compound	symmetry	functional	unscreened plasma frequency [eV]
BiRbS	Im-3m	ML-r²SCAN+rVV10	4.81
intermetallic La8NiRu5	#82	ML-r²SCAN	1.94
Sr3Ta7Si4	Immm	ML-r²SCAN	2.55
cobalt nickel silicide Co4Ni8Si	#12	ML-r²SCAN	4.62
intermetallic Ca3InAl	#63	ML-r²SCAN	4.10
intermetallic Cu2AgAu6	#12	ML-r²SCAN	7.57
intermetallic Sc2Rh3Pd3In4	#10	ML-r²SCAN	3.97
intermetallic ScTaNb4	#2	ML-r²SCAN	4.43
BaSbAs	#38	ML-r²SCAN+rVV10	3.47
intermetallic Sc4GaAu	#216	ML-r²SCAN	0.96
intermetallic CaMg9Al2	#141	ML-r²SCAN	3.52
Sn5SeS4	#12	ML-r²SCAN+rVV10	0.99
intermetallic FeRh5Pt6	#71	ML-r²SCAN	4.48
Mn4Zn5BiTePt5	#115	ML-r²SCAN	3.21
Sc5Mn5BiPd12	C2/m	ML-r²SCAN	2.78
niobium nitride Nb3N2	#139	ML-r²SCAN	5.59